# ML estimates (not simulated directly)

tetragonal ScAlAs₂ in I4̄2d, no. 122, Al_Sc, at the allowed chemical potentials that minimize its formation energy by ML-r²SCAN+rVV10 with HSE06 band edges (remark: further charges may be stable) -> midgap formation energy 0.09 eV
Pm3̄m TiRu (100) deposited on P4/nmm AcOBr (001) by ML-r²SCAN+rVV10 with HSE06 band edges (remark: this method failed a lab check) -> φ_Bn 1.20 eV
triclinic CaPdI₂O₈F₂ in P1̄, no. 2 by ML-r²SCAN+rVV10 -> G-modulus 18.5 GPa
orthorhombic Mg₂ZrScTi₂Sb₃ in Aea2, no. 41 by ML-HSE06 -> predicted band gap E_g 0.00 eV